Estimates, from a fitted model

For each compound: ML-estimated band gap E_g [eV]; ML-estimated optical dielectric constant; ML-estimated bulk modulus K [GPa]; ML-estimated shear modulus [GPa]; ML-estimated melting point T_m [K]
Cs2ZrBr2Cl4 is 4.05, 3.0, 13, 7.6, 990
MgAl2Se4 is 3.46, 5.3, 44, 23, 1368
CoI1.85Br0.15 is 3.21, 4.9, 14, 8, 743
Ce0.95La0.05O2 is 3.20, 5.6, 200, 80, 2790
K3GaC6N6 is 6.92, 2.1, 14, 4.4, 450
K8SnSe6 (No. 31) is 2.29, 3.6, 18, 8, 1040
NaLiPtS2 is 1.62, 5.9, 46, 18, 1076
Ba2Ca2B4S10 is 3.33, 4.5, 37, 19, 1186